Estimated by a model fitted to DFT

- Cmc21 Sr2Nb2O7(010) on Pm-3m BaSnO3(110): ML-r2SCAN+rVV10 W_sep 1.16 J/m²